{"compound": "P7H18C7N6O2", "space_group": "No. 14", "method": "ML-r2SCAN", "elastic stiffness C66 [GPa]": 10}
{"compound": "AgPS2", "space_group": "No. 148", "method": "ML-r2SCAN", "predicted band gap volume deformation potential [eV]": 1.6}
{"compound": "K2PdH6", "space_group": "No. 225", "method": "ML-r2SCAN", "zero-point vibrational energy [meV per atom]": 142}
{"compound": "YAg5Zn2", "space_group": "No. 71", "method": "ML-r2SCAN", "localized surface plasmon resonance quality factor −ε1/ε2 at 633 nm": 1.6}